Machine-learning estimates, not calculations

[surrogate r2SCAN+rVV10] LaSb(100)/Al(100): work of separation = 1.12 J/m2